Machine-learning estimates for known or invented materials (not calculations)

With ML-r²SCAN+U, we obtain for double perovskite Ca2CrMoO6 (T = 300 K) a κ_ph with boundary scattering for 100 nm grains of 5.2 W m-1 K-1.
Calculations on tetragonal AgZnAsO4 (I-4) with ML-DFT-r2SCAN yield a T_Debye of 223 K.
Calculations on rhombohedral Zr12ZnCu2Au15 (R3m) with ML-DFT-r2SCAN yield an average interband dielectric loss factor ε″ over the 800–2500 nm band of 43.0.
With ML-r²SCAN+U, we obtain for Ca2TiO4 (Fd-3m) a predicted lowest direct bandgap of 4.64 eV.
With ML-r²SCAN with HSE06 band edges, we obtain for Hf4CuSi4 on Si(001), with segregated In (remark: this method failed a lab check) a p-type barrier height of 0.74 eV.
With ML-r²SCAN+rVV10 with HSE06 band edges, we obtain for the ZrSi2 (001) [Cmcm]/Y2SiO5 (10-1) [C2/c] interface (remark: this method failed a lab check) a p-type barrier height of 4.57 eV.
Calculations on tetragonal La2RuAuO (P4/mmm) with ML-DFT-r2SCAN yield an intensity reflection coefficient at 633 nm of 56.1 %.
With ML-DFT-r2SCAN, we obtain for rhombohedral MgB6Se6S4 (R3) a highest polar LO phonon frequency of 837 1/cm.
Calculations on monoclinic Ti2O2Cl3 (Cc) with ML-r²SCAN+U and HSE06 yield an elastic modulus c12 of 19 GPa.
Calculations on monoclinic BaLa3Gd2Cr2O12 (C2) with ML-DFT-r2SCAN yield a Curie–Weiss temperature of -19 K.
Calculations on trigonal NaLiMg3S4 (P3m1) with ML-DFT-r2SCAN yield a vibrational free energy F_vib at T = 200 K of 29.4 meV per atom.
Calculations on tetragonal Ca2Pt4ZnPb3 (P4/nbm) with ML-DFT-r2SCAN yield an E_coh with spin-orbit coupling of 3.75 eV atom⁻¹.
With ML-DFT-r2SCAN, we obtain for LuAu2O4 (C2/c) (at 300 K) a lattice heat diffusivity of 3.35 mm²/s.
With ML-DFT-r2SCAN, we obtain for rhombohedral La3AlZn8 (R3m) an interband ε_2 at 0.75 eV of 84.
With ML-DFT-r2SCAN, we obtain for tetragonal Pd2HfAl (P4/mmm) a ρλ along the worst axis of 11.8 ×10⁻¹⁶ Ω m².
With ML-DFT-r2SCAN, we obtain for rhombohedral Ca4MgGa2 (R-3m) an intensity reflection coefficient at 450 nm of 53.2 %.
Calculations on monoclinic Sc5PS5 (C2/m) with ML-DFT-r2SCAN yield an elastic modulus c44 of 49.9 GPa.
Calculations on trigonal Mn14V12RuRh5 (P-3) with ML-DFT-r2SCAN yield a minimum plasma frequency of 2.30 eV.
With ML-r²SCAN+SOC, we obtain for Li2HgGeSe2S2 (Fmm2) a r²SCAN energy gap with spin-orbit interaction of 1.55 eV.
Calculations on monoclinic NaB3O5 (C2/c) (T = 300 K) with ML-DFT-r2SCAN yield a four-phonon share of heat-carrying phonon scattering in per cent of 17.6.
With ML-DFT-r2SCAN, we obtain for hexagonal Hf3Mg3RhCo2 (P-62m) an interband ε_2 at 0.5 eV of 66.
Calculations on orthorhombic Sc3Ni2Ge7 (Cmmm) with ML-DFT-r2SCAN yield an interband ε_2 at 5 eV of 9.6.
With ML-DFT-r2SCAN, we obtain for hexagonal NiYCo6 (P-6m2) a net magnetization of 1.170 T.
Calculations on monoclinic Y2MnTeO6 (P21/c) with ML-DFT-r2SCAN yield an energy gain of the FM state over the most stable alternative spin configuration of -13 meV per magnetic atom.